Estimates for ideal, clean interfaces

Pm-3m ScAl3(110) on Fm-3m BaO(100) was studied in surrogate r²SCAN+rVV10 (remark: this method failed a lab check: work of separation), where its work of separation equals 1.48 J/m². a film of Ir (001) on Nb<sub>2</sub>C (01−12) was studied in surrogate r²SCAN+rVV10 (remark: this method has passed no lab check, and failed one on pairs that react), where its work of separation equals 4.98 J/m². Within surrogate r²SCAN+rVV10, the hexagonal YSi<sub>2</sub> (11-20)/body-centered cubic W (111) interface is found to have a work of separation of 3.54 J/m². the β-Li<sub>3</sub>Sb (111)/orthorhombic CaCl<sub>2</sub> (110) interface was studied in surrogate r²SCAN+rVV10, where its work of separation equals 0.41 J/m². the hexagonal Tc (0001)/face-centered cubic Au (111) interface was studied in surrogate r²SCAN+rVV10, where its work of separation equals 3.38 J/m². Within surrogate r²SCAN+rVV10, the hexagonal MoP (10-10)/rhombohedral MoS<sub>2</sub> (0001) interface (remark: this method failed a lab check: work of separation) is found to have a work of separation of 0.37 J/m². Within surrogate r²SCAN+rVV10, the tetragonal TmOI (001)/orthorhombic Rh<sub>2</sub>O<sub>3</sub> (100) interface is found to have a work of separation of 0.85 J/m². the cubic TaN (100)/face-centered cubic Th (111) interface was studied in surrogate r²SCAN+rVV10, where its work of separation equals 2.48 J/m². Within surrogate r²SCAN+rVV10, Al(001) on YSi(111) (CrB structure) (remark: this method has passed no lab check, and failed one on pairs that react) is found to have a work of separation of 1.89 J/m². the rhombohedral Ba<sub>3</sub>As<sub>2</sub>O<sub>8</sub> (01-12)/cubic YNiBi (110) interface was studied in surrogate r²SCAN+rVV10, where its work of separation equals 0.78 J/m². a film of Rh (111) on WSi-ended W<sub>5</sub>Si<sub>3</sub> (110) was studied in surrogate r²SCAN+rVV10 (remark: this method has passed no lab check, and failed one on pairs that react), where its work of separation equals 5.23 J/m². Within surrogate r²SCAN+rVV10, La(111) on Ta2B(101) (CuAl2 structure) (remark: this method has passed no lab check, and failed one on pairs that react) is found to have a work of separation of 3.1 J/m². Cmcm BaZnOS(110) on Pnma LaYO3(110) was studied in surrogate r²SCAN+rVV10, where its work of separation equals 1.52 J/m². Within surrogate r²SCAN+rVV10, Pnma TiSi(110) on Pm-3m CsBr(110) (remark: this method failed a lab check: work of separation) is found to have a work of separation of 0.58 J/m². Within surrogate r²SCAN+rVV10, the orthorhombic GeAsSe (001)/wurtzite CuI (11-20) interface is found to have a work of separation of 0.19 J/m². Within surrogate r²SCAN+rVV10, the orthorhombic Ag<sub>3</sub>Sn (001)/cubic LaTe (100) interface is found to have a work of separation of 1.26 J/m². the monoclinic NbSb<sub>2</sub> (001)/1:2 ordered perovskite Ba<sub>3</sub>MgNb<sub>2</sub>O<sub>9</sub> (11-20) interface was studied in surrogate r²SCAN+rVV10 (remark: this method failed a lab check: work of separation), where its work of separation equals 1.6 J/m². Cmcm BaPdS2(010) on C2/c SrSiO3(11-1) was studied in surrogate r²SCAN+rVV10, where its work of separation equals 0.69 J/m². the tetragonal Cr<sub>5</sub>B<sub>3</sub> (001)/tetragonal SnO (001) interface was studied in surrogate r²SCAN+rVV10 (remark: this method failed a lab check: work of separation), where its work of separation equals 1.9 J/m². the cubic Ir (110)/orthorhombic PrScO<sub>3</sub> (101) interface was studied in surrogate r²SCAN+rVV10 (remark: this method failed a lab check: work of separation), where its work of separation equals 2.43 J/m². Within surrogate r²SCAN+rVV10, the pyrite-type PdSb<sub>2</sub> (111)/B2 TmTl (111) interface is found to have a work of separation of 2.72 J/m². Pnma Nb2C(100) on Fm-3m Ag(110) was studied in surrogate r²SCAN+rVV10, where its work of separation equals 2.69 J/m². Within surrogate r²SCAN+rVV10, F-43m ScNiSb(110) on I-42d CuAlTe2(110) is found to have a work of separation of 1.74 J/m². Pnnm FeAs2(001) on Fm-3m Rb2PtCl6(111) was studied in surrogate r²SCAN+rVV10, where its work of separation equals 0.72 J/m².